ML-DFT-r2SCAN predicts that Hf₄InN₂Se [#187] has a free-carrier plasma frequency of 3.78 eV.
ML-RPBE gives the (0001) face of lanthanum tin germanide La₃SnGe [#166] an Ead of N using RPBE of -1.65 eV.
ML-r2SCAN with HSE06 band edges gives VPt/ZnO(101̄0) (remark: this method failed a lab check) an n-type Schottky barrier of -0.13 eV.
ML-r2SCAN+rVV10 gives the (110) face of magnesium vanadium selenide MgV₃Se₄ [#215] a VBM depth below vacuum of 4.60 eV.
ML-r2SCAN with HSE06's shift gives amorphous P–Te–Se (44 at.% P, 28 at.% Te and 28 at.% Se) (remark: a learned potential made the glass; this method failed a lab check) an estimated optical band gap Eg from the Tauc plot of 0.93 eV.
ML-DFT-r2SCAN predicts that the interchange of one Li atom and one Al atom in lithium magnesium aluminum oxide LiMg₁₄AlO₁₆ [#123] (charge: 0) has a total energy change on exchanging the positions of two nearby atoms of 1.11 eV.
ML-r2SCAN with HSE06 band edges gives Cu₂Sb/Si(001) (remark: this method failed a lab check) an n-type Schottky barrier of 0.47 eV.
ML-r2SCAN with HSE06's shift predicts that amorphous Ge–Sb–Te (21 at.% Ge, 22 at.% Sb and 57 at.% Te) (remark: a learned potential made the glass; this method failed a lab check) has an estimated optical band gap Eg from the Tauc plot of 0.53 eV.
an ML model of a learned potential gives amorphous Ge–Si–Sb–Se–S (15 at.% Ge, 20 at.% Si, 18 at.% Sb, 24 at.% Se and 23 at.% S) a specific mass of 3.56 g/cc.
ML-r2SCAN+rVV10 predicts that C₁₄H₁₁FN₂OSe [#2] has an electron effective mass m* of 5.7 m₀.
ML-DFT-r2SCAN gives amorphous Hf–In (79 at.% Hf and 21 at.% In) (remark: a learned potential made the glass; the modulus is about 15% above a fully relaxed glass's) a tensile modulus of 90 GPa.
ML-HSE06 with spin–orbit coupling predicts that ZnSe/GaSb₀.₉₃₇₅As₀.₀₆₂₅, (110) orientation, at the in-plane lattice constant of AlP₀.₇₅Sb₀.₂₅ (remark: this method failed a lab check) has a valence-band offset (ZnSe minus GaAs₀.₀₆₂₅Sb₀.₉₃₇₅) of -2.02 eV.
ML-DFT-r2SCAN gives intermetallic Hf₄CoZn₃ [#123] an estimated E_gap of 0.00 eV.
ML-r2SCAN+U and HSE06 gives sodium cobalt carbonophosphate (Na₃Co(CO₃)(PO₄)) [#4] a static dielectric constant κ of 6.6.
ML-DFT-r2SCAN predicts that Ca₆FPSn₂ [#225] has an electron effective mass m* of 0.139 m₀.
ML-DFT-r2SCAN predicts that amorphous SiTaMgOx (Si:Ta:Mg = 53:30:17) (remark: a learned potential made the glass) has an estimated gap with tail states of 3.86 eV.
ML-HSE06 with spin–orbit coupling predicts that Cd₀.₆₈₇₅Zn₀.₃₁₂₅Se/Hg₀.₁₈₇₅Cd₀.₀₆₂₅Mg₀.₇₅Se, (110) orientation, at the in-plane lattice constant of InP (remark: this method failed a lab check) has a conduction-band offset (Hg₀.₁₈₇₅Cd₀.₀₆₂₅Mg₀.₇₅Se minus Zn₀.₃₁₂₅Cd₀.₆₈₇₅Se) of 0.35 eV.
ML-DFT-HSE06 gives a Zn-on-Y antisite defect in yttrium zinc tantalum nitride Y₂Zn₂TaN₅ [#36] (remark: further charges may be stable) an E(+1/0) - E_VBM of 0.08 eV.
ML-DFT-r2SCAN predicts that intermetallic Mg₄RhIrSn₂ [#187] has a compression modulus of 94 GPa.
ML-DFT-r2SCAN predicts that amorphous Si80Ta20 oxynitride with 23% N (remark: a learned potential made the glass) has a formation energy of -2.39 eV per atom.
ML-r2SCAN with HSE06 band edges predicts that VPd₃/GaN(101̄0) (remark: this method failed a lab check) has an n-type Schottky barrier of 0.90 eV.
ML-DFT-r2SCAN predicts that the (110) surface of Zr3Co8In [P-4m2] has a work function φ of 4.01 eV.
ML-r2SCANh gives As₃SbSi₂Zn₂ [#5] a static dielectric constant κ of 12.7.
ML-r2SCAN+rVV10 gives the barium indium yttrium selenide Ba₂InYSe₅ [#121] a hole mass of 0.93 m₀.